ML-r²SCAN+SOC predicts that triclinic Gd4Ag4SbAs3F4 (P-1, No. 2) has a valence spin splitting of 0.00 meV.
ML-r²SCAN+SOC gives monoclinic Ba2(VO4)2(SO4) (Cc, No. 9) a valence spin splitting of 0.03 meV.
ML-r²SCAN+SOC predicts that CuY5Se8 (Immm) has a valence spin splitting of 0.00 meV.
ML-r²SCAN+SOC predicts that cubic Mg6ZrS8 (Fm-3m, No. 225) has a valence spin splitting of 0.00 meV.
ML-r²SCAN+SOC gives orthorhombic K2RbInP2 (Ibam, No. 72) a valence spin splitting of 0.00 meV.
ML-r²SCAN+SOC predicts that trigonal RbBiSnCl6 (P312, No. 149) has a valence spin splitting of 16.75 meV.
ML-r²SCAN+SOC predicts that rhombohedral Cs2Sr(CO3)2 (R-3m, No. 166) has a valence spin splitting of 0.00 meV.
ML-r²SCAN+SOC gives hexagonal Al2CuPO6 (P63/mmc, No. 194) a valence spin splitting of 0.00 meV.
ML-r²SCAN+SOC gives Ca4(O2)F6 (C2/m) a valence spin splitting of 0.00 meV.
ML-r²SCAN+SOC predicts that CsAgSnF6 (P2) has a valence spin splitting of 4.14 meV.
ML-r²SCAN+SOC predicts that tetragonal Se4H6FBr3Zn (I-42d, No. 122) has a valence spin splitting of 2.38 meV.
ML-r²SCAN+SOC predicts that RbK2LuTa2O8 (P-3m1) has a valence spin splitting of 0.00 meV.